Values estimated by a neural network for real and hypothetical materials:

With ML-r2SCAN, we obtain for Hf1 O8 Sn3 (Immm) an average linear thermal expansion coefficient at room temperature of 3.3 ppm/°C.
Calculations on In2 S3 Si3 Y4 (I41/amd) with ML-r2SCAN, quasi-harmonic to first order yield a direction-averaged linear expansion coefficient αL(300 K) computed with the r2SCAN functional of 12.3 ppm/°C.
Calculations on BaRh2As2 (I4/mmm) with ML-r2SCAN yield an average linear thermal expansion coefficient at room temperature of 13.6 ppm/°C.
With ML-r2SCAN, quasi-harmonic to first order, we obtain for Be1 Ni1 Ru2 (P4/nmm) a direction-averaged linear expansion coefficient αL(300 K) computed with the r2SCAN functional of 8.2 ppm/°C.
With ML-r2SCAN, quasi-harmonic to first order, we obtain for Ge1 Mo8 (I4/mmm) a direction-averaged linear expansion coefficient αL(300 K) computed with the r2SCAN functional of 6.4 ppm/°C.
Calculations on HfSr3Sb2 (C2/m) with ML-r2SCAN, quasi-harmonic to first order yield a direction-averaged linear expansion coefficient αL(300 K) computed with the r2SCAN functional of 13.5 ppm/°C.
With ML-r2SCAN, quasi-harmonic to first order, we obtain for Fe6 Sn1 V5 (Immm) a direction-averaged linear expansion coefficient αL(300 K) computed with the r2SCAN functional of 10.4 ppm/°C.
With ML-r2SCAN, quasi-harmonic to first order, we obtain for TaNi2 (Fd-3m) a direction-averaged linear expansion coefficient αL(300 K) computed with the r2SCAN functional of 8.1 ppm/°C.
With ML-r2SCAN, quasi-harmonic to first order, we obtain for Ni1 Zn1 Zr4 (P4/mcc) a direction-averaged linear expansion coefficient αL(300 K) computed with the r2SCAN functional of 9.7 ppm/°C.
Calculations on Mg2 O9 Sn3 Zn1 (I41md) with ML-r2SCAN, quasi-harmonic to first order yield a direction-averaged linear expansion coefficient αL(300 K) computed with the r2SCAN functional of 5.9 ppm/°C.
Calculations on ordered Zn0.75Mg0.25S (I-42m) with ML-r2SCAN+rVV10, quasi-harmonic to first order yield a direction-averaged linear expansion coefficient αL(300 K) computed with the r2SCAN functional of 6.3 ppm/°C.
With ML-r2SCAN, quasi-harmonic to first order, we obtain for Ge8 Ir4 Sm9 Y3 (Amm2) a direction-averaged linear expansion coefficient αL(300 K) computed with the r2SCAN functional of 10.7 ppm/°C.
Calculations on F6 Fe1 Li1 Rb2 (Fm-3m) with ML-r2SCAN, quasi-harmonic to first order yield a direction-averaged linear expansion coefficient αL(300 K) computed with the r2SCAN functional of 34.3 ppm/°C.
With ML-r2SCAN, quasi-harmonic to first order, we obtain for Li1 N6 Zr4 (Cmcm) a direction-averaged linear expansion coefficient αL(300 K) computed with the r2SCAN functional of 8.5 ppm/°C.
Calculations on Ag8 Bi1 Ca3 (R3m) with ML-r2SCAN yield an average linear thermal expansion coefficient at room temperature of 19.8 ppm/°C.
Calculations on Mg3 Na2 O6 Pt1 Zn1 (P1) with ML-r2SCAN yield an average linear thermal expansion coefficient at room temperature of 12.1 ppm/°C.
Calculations on Be1 S3 Sc2 (I4/mmm) with ML-r2SCAN, quasi-harmonic to first order yield a direction-averaged linear expansion coefficient αL(300 K) computed with the r2SCAN functional of 11.9 ppm/°C.
Calculations on Co8 Nb1 Pd3 Sn9 (Pbam) with ML-r2SCAN, quasi-harmonic to first order yield a direction-averaged linear expansion coefficient αL(300 K) computed with the r2SCAN functional of 13.3 ppm/°C.
With ML-r2SCAN+rVV10, quasi-harmonic to first order, we obtain for O4 Se1 Sn1 (I-4) a direction-averaged linear expansion coefficient αL(300 K) computed with the r2SCAN functional of 15.9 ppm/°C.
Calculations on Hf5 Ir4 Sc5 Si3 (P41212) with ML-r2SCAN, quasi-harmonic to first order yield a direction-averaged linear expansion coefficient αL(300 K) computed with the r2SCAN functional of 8.1 ppm/°C.
Calculations on Co1 Rh2 Zn1 (I4/mmm) with ML-r2SCAN yield an average linear thermal expansion coefficient at room temperature of 10.6 ppm/°C.
With ML-r2SCAN, we obtain for Bi8Te (P-62m) an average linear thermal expansion coefficient at room temperature of 15.5 ppm/°C.
With ML-r2SCAN+rVV10, we obtain for HgCdTe2 (P3m1) an average linear thermal expansion coefficient at room temperature of 4.0 ppm/°C.
Calculations on F8 Rb3 Tl3 (R-3m) with ML-r2SCAN, quasi-harmonic to first order yield a direction-averaged linear expansion coefficient αL(300 K) computed with the r2SCAN functional of 27.2 ppm/°C.
Calculations on Ge1 La3 N2 (P63/mmc) with ML-r2SCAN, quasi-harmonic to first order yield a direction-averaged linear expansion coefficient αL(300 K) computed with the r2SCAN functional of 11.2 ppm/°C.
With ML-r2SCAN, we obtain for Mn (Im-3m) an average linear thermal expansion coefficient at room temperature of 17.2 ppm/°C.
With ML-r2SCAN, we obtain for metatelluric acid (H2TeO4) (P21/c) an average linear thermal expansion coefficient at room temperature of 12.7 ppm/°C.
With ML-r2SCAN, we obtain for O6 Pb1 Pt1 Si2 (P1) an average linear thermal expansion coefficient at room temperature of 5.5 ppm/°C.
With ML-r2SCAN, we obtain for Zr3V9Ge10 (Cm) an average linear thermal expansion coefficient at room temperature of 9.3 ppm/°C.
Calculations on Ca2SnTe2Se2 (Pbam) with ML-r2SCAN+rVV10, quasi-harmonic to first order yield a direction-averaged linear expansion coefficient αL(300 K) computed with the r2SCAN functional of 15.5 ppm/°C.
With ML-r2SCAN, quasi-harmonic to first order, we obtain for Mg1 Na3 P3 Sn1 (P31m) a direction-averaged linear expansion coefficient αL(300 K) computed with the r2SCAN functional of 20.4 ppm/°C.
Calculations on C2 La3 Rh7 (R-3m) with ML-r2SCAN, quasi-harmonic to first order yield a direction-averaged linear expansion coefficient αL(300 K) computed with the r2SCAN functional of 9.7 ppm/°C.